Machine-learning estimates for materials that may not exist

compound; symmetry; case; functional; remark; result
CsMgSbCl₆; No. 149; (0001)-oriented surface; ML-r2SCAN+rVV10; -; ionization potential 5.2 eV
ZnGaAlO₄; No. 74; (110)-oriented surface; ML-r²SCAN; -; ionization potential 6.3 eV
Mo₅Sc₃; No. 140; molybdenum vacancy hopping, path: the easiest; ML-r2SCAN on a learned potential's paths; -; migration barrier 1.3 eV
Mg₄Te₃S; No. 215; Mgᵢ migration, ion charge: 2, path: the easiest; ML-HSE06 on a learned potential's paths; -; migration barrier 0.8 eV
amorphous 38.9Al₂O₃·32.1ZrO₂·13.7B₂O₃·15.3CaO; -; -; ML-r2SCAN with HSE06's shift; "a learned potential made the glass; this method failed a lab check"; predicted Tauc gap 5.6 eV
LiCu₃BO₅; No. 4; -; ML-r²SCAN; -; bulk modulus 112 GPa
In0.6875Ga0.3125P/Al0.3125Ga0.6875As on GaAs0.8125Sb0.1875(001); -; -; ML-HSE06+SOC; this method failed a lab check; hole barrier from the first layer into the second -0.3 eV
In₈W₇Se₂₂; No. 174; (112̄0)-oriented surface, from the bulk band edges; ML-r2SCAN+rVV10; -; ionization potential 5.0 eV
Pd₄PtCu₅; No. 123; -; ML-r²SCAN; -; plasma frequency 5.8 eV
MgCdSn₂As₄; No. 82; interstitial hydrogen atom (Hᵢ); an ML model of the study of a defect (r2SCAN+rVV10, against HSE06's band edges); further charges may be stable; defect's formation energy in mid-gap, under the growth that favours it 1.3 eV
Bi₂S₂Se; No. 166; neutral vacancy on the sulfur sublattice (VS), S-rich; ML-r2SCAN+rVV10; -; formation energy 1.8 eV
amorphous Ta82Sc18 oxide; -; -; ML-r2SCAN+rVV10; a learned potential made the glass; formation energy -3.2 eV/atom
R-3m PdCoO2(0001) on P42/mnm TiO2(100); -; -; ML-r2SCAN+rVV10 with HSE06 band edges; this method failed a lab check; electron barrier 0.8 eV
NbAl₂C₃; No. 14; -; ML-r²SCAN; -; predicted band gap 0.0 eV
Pd(001) on Al-ended Ti3AlC2(0001) (312 MAX structure); -; -; ML-r2SCAN+rVV10; this method failed a lab check; work of separation 4.8 J/m²
amorphous Si74B26 oxynitride with 62% N; -; -; ML-r2SCAN+rVV10; a learned potential made the glass; Young's modulus 164 GPa
amorphous SiO2/HfO2 with an oxide layer of 50% P and 50% Zr; -; -; ML-r²SCAN; "a learned potential made the glass; this method failed a lab check; the HfO2 is largely crystalline"; threshold shift -0.29 V
ScAg2In4; I4/mmm; (301) surface; ML-r²SCAN; -; surface energy 0.7 J/m2
a-Ti₆₆Zr₁₁Y₈N₁₅; -; -; ML-r²SCAN; a learned potential made the glass; density 4.9 g/cm³
Pt₃AgZn₂; No. 123; -; ML-r²SCAN; -; formation energy -0.4 eV/atom
SiO₂/HfO₂ (amorphous, oxide dipole layer with Ra/La = 75/25); -; -; ML-r²SCAN; "a learned potential made the glass; this method failed a lab check; the HfO2 is largely crystalline"; threshold shift -1.02 V
LuSi₂NiPd₂Pt₅; No. 38; -; ML-r²SCAN; -; predicted band gap 0.0 eV
interface of MgₓZn₁₋ₓO (x = 0.125) with In₀.₁₂₅Al₀.₁₈₇₅Ga₀.₆₈₇₅N, pseudomorphic on GaN(0001); -; -; ML-HSE06+SOC; this method failed a lab check; electron barrier from the first layer into the second 0.0 eV
NaVS₂; No. 166; (101̄4)-oriented surface; ML-r²SCAN; -; work function 4.1 eV
CsCu(SO₄)F; No. 15; -; ML-HSE06; -; electronic permittivity 2.5
V₃CoB₃; No. 63; (130)-oriented surface; ML-RPBE; -; adsorption energy of CO by RPBE -1.9 eV
a-Si₁₂As₃₈Sb₂₁Se₂₉; -; -; ML-r2SCAN+D3; a learned potential made the glass; formation energy -0.1 eV/atom
a-Si₀.₈₇Ta₀.₁₃O₁.₄₅₁N₀.₄₀₉; -; -; ML-r²SCAN; a learned potential made the glass; formation energy -2.4 eV/atom
a-Al₂O₃–IrLa interface; -; -; ML-r²SCAN; a learned potential made the glass; unrelaxed work of separation 2.3 J/m²
LiCoGaF₆; No. 102; -; ML-HSE06; -; predicted band gap 5.2 eV
Zn(0001) on La-ended La2SiO5(010) (X1 oxyorthosilicate structure); -; -; ML-r2SCAN+rVV10 with HSE06 band edges; -; electron barrier 2.3 eV
Ti₃NiTe₄Se₁₆; No. 12; -; ML-r2SCAN+rVV10; without LO-TO splitting; highest zone-center phonon 304 cm-1